Learned estimates of DFT results for possibly hypothetical materials.

ML-r²SCAN gives a neutral vacant indium site in ordered In0.5Ga0.5N [Pmc21] (In-rich) a defect formation enthalpy ΔHf of 5.88 eV.